Estimates, from a fitted model

# ML-estimated mean atomic volume [Å³/atom]; ML-estimated formation enthalpy [eV/atom]
NaSb0.03U0.97B5O11F is 11.85 -2.81
NiTh2Sb4 is 25.6 -0.85
ThP3Os is 17.71 -0.95
O6RbUV is 17.13 -2.84
Sr3Ac2Cd6Cl24 is 26.6 -2.04
UNi3B2 is 11.27 -0.41
UH3C5B2O5 is 12.62 -1.24
UAlAg [P-62m, #189] is 20.8 -0.14
AgUMnO7 is 14.54 -1.86
NiRhU is 16.26 -0.46
RaBr2 is 35.7 -2.58
UAsTe0.05S0.95 [P4/nmm, #129] is 20.7 -1.40
NdNp3U2HgSe16 is 25.3 -1.25
ThAlNbRh2 is 18.36 -0.75
Li6U5P2O23 is 13.58 -3.01
UCu2Ge2 is 16.81 -0.36
Ba3USi4As7 is 26.1 -0.80
NaYPu3GeO10 is 13.43 -3.17
PuTe4Br5 is 33.6 -0.89
RbThAgGe3 [Cmcm, #63] is 25.8 -0.43
LiUAs2 is 20.0 -0.93
Rb2U2S3O16 is 15.18 -2.30
ZrU3Sn5 is 24.9 -0.41
NaUCrO6 is 14.15 -2.60
Na5PuO6 is 12.97 -2.18
Th2B5 is 13.22 -0.68
CsUYbP2O10 is 15.97 -3.06
Yb1.9Pu0.1In13Pd6 is 20.7 -0.56
Cs2KU2Ge4O14 is 17.40 -2.51
UB2Ir2.76W0.24 is 13.39 -0.54
LiUClO3 is 16.14 -2.85
K3Th2Ga2 is 36.9 -0.22